Surrogate-model predictions for known or invented materials (not calculations).

crystal & symmetry & functional & longitudinal elastic wave velocity (v$_l$) [km s⁻¹] \\
\hline
Lu5Ge3Se & P63/mcm & ML-r²SCAN & 4.1 \\
tetragonal La$_4$Ga$_4$Pd$_7$Ru$_2$ & P-4m2, No. 115 & ML-r²SCAN & 4.1 \\
Sr2Mg4Ga3Sb & P-4m2 & ML-r²SCAN & 4.3 \\
Sc3Zn4Al2 & C2/m & ML-r²SCAN & 6.0 \\
Zr2NbSi6 & P2/m & ML-r²SCAN & 7.7 \\
tetragonal YRh$_2$GaP & I4mm, No. 107 & ML-r²SCAN & 5.7 \\
rhombohedral HfPt$_3$Mn$_8$ & R3m, No. 160 & ML-r²SCAN & 4.3 \\
orthorhombic Ca$_3$ThRh$_3$I$_2$ & Cmcm, No. 63 & ML-r²SCAN & 3.4 \\
monoclinic ordered Hg$_{0.5}$Mg$_{0.5}$Te & Cm, No. 8 & ML-r²SCAN+rVV10 & 3.1 \\
LaNbInPt3 & P4/mmm & ML-r²SCAN & 3.8 \\
rhombohedral Mn$_4$Ru & R-3m, No. 166 & ML-r²SCAN & 4.9 \\
YScMg2 & R-3m & ML-r²SCAN & 5.2 \\
monoclinic Ba$_3$In$_2$Mg$_2$ & C2/m, No. 12 & ML-r²SCAN & 2.9 \\
monoclinic Au$_8$Fe$_2$Ag & Cm, No. 8 & ML-r²SCAN & 3.3 \\
tetragonal La$_3$NiIn$_{11}$ & P4/mmm, No. 123 & ML-r²SCAN & 3.7 \\
CaSc2GeSb6Rh12 & P4mm & ML-r²SCAN & 4.8 \\
Sc3AsP & Pmmn & ML-r²SCAN & 6.4 \\
hexagonal Sr$_3$Al$_4$Pd$_2$ & P-62m, No. 189 & ML-r²SCAN & 4.2 \\
cubic Fe$_4$Ga$_2$B & P2$_1$3, No. 198 & ML-r²SCAN & 5.6 \\
tetragonal Ti$_2$Zn$_2$Al & P4/m, No. 83 & ML-r²SCAN & 6.2 \\
tetragonal BiMo$_6$Pd & I4$_1$/acd, No. 142 & ML-r²SCAN & 4.8 \\
tetragonal V$_2$(PO$_4$)(P$_2$O$_7$) & P4/ncc, No. 130 & ML-r²SCAN+U & 7.3 \\
tetragonal ScPt$_6$Ag & P4/mmm, No. 123 & ML-r²SCAN & 4.3 \\
monoclinic Mg$_{15}$Si$_2$Sn$_5$Pt & P2/m, No. 10 & ML-r²SCAN & 4.9 \\
tetragonal Sc$_7$ZnIn$_4$Co$_8$ & I4/mmm, No. 139 & ML-r²SCAN & 5.1 \\
orthorhombic Y$_2$Hf$_5$Fe$_4$B$_{18}$Rh$_2$ & Pmc2$_1$, No. 26 & ML-r²SCAN & 7.2 \\
Zr3ZnCo3W7 & I41/amd & ML-r²SCAN & 4.9 \\
orthorhombic LaY$_3$ScTe$_5$ & Immm, No. 71 & ML-r²SCAN & 4.0 \\
orthorhombic Sc$_6$Ru$_5$Si & Cmmm, No. 65 & ML-r²SCAN & 5.8 \\
triclinic Mg$_6$Al$_5$Zn$_{33}$GaPt$_{12}$ & P1, No. 1 & ML-r²SCAN & 4.3 \\
Y3PtAgAuIn3 & P-6 & ML-r²SCAN & 4.1 \\
monoclinic BaCuIrCl$_7$O$_2$ & P2$_1$/c, No. 14 & ML-r²SCAN+rVV10 & 3.1 \\